{"compound": "glassy GaInSnOx (Ga:In:Sn = 41:38:21)", "method": "ML-r²SCAN+rVV10", "remark": "a learned potential made the glass", "density [g/cm³]": 6.2}